Predictions of a model fitted to DFT for possibly hypothetical materials:

L10 CoPd, (1 0 1) slab; ML-r²SCAN; surface energy σ: 1.7 J m⁻²